crystalline WMoC2 on amorphous ZrO2 with 2 O/nm² between them by ML-r2SCAN (remark: a learned potential made the glass) -> unrelaxed work of separation 2.8 J/m²
TaRh4 (I4/m) by ML-r2SCAN -> resistivity at 300 K 23 μΩ cm